Estimated by a model fitted to DFT

Formula, System, Theory, Result
4H-SiC, extra F atom between lattice sites paired with a single Sn atom replacing C at nearest-neighbour distance, ML-predicted HSE06, energy gain upon Sn_C(0) + F_i(+1) → Sn_C–F_i(+1) 1.16 eV
monoclinic HfO2, nearest-neighbour pair of a single Na atom replacing Hf and one As atom in place of a host Hf atom, estimated HSE06, binding energy at E_F = the host's own trapped hole's level 0.23 eV
m-ZrO2, Nb-on-Zr substitution paired with Ba substituting for Zr at nearest-neighbour distance, ML-predicted HSE06, reaction energy gain for Ba_Zr(-2) + Nb_Zr(0) → Ba_Zr–Nb_Zr(-2) 0.2 eV
theta-Al2O3, nearest-neighbor pair of a vacancy on the O site and Ba replacing an Al atom, surrogate HSE06, binding energy (positive if they attract) (Ba_Al(+1) + v_O(+2) → Ba_Al–v_O(+3)) 1.21 eV
wurtzite AlN, Cd_Al-Li_Al complex, surrogate HSE06, binding energy (Fermi level at mid-gap) -1.06 eV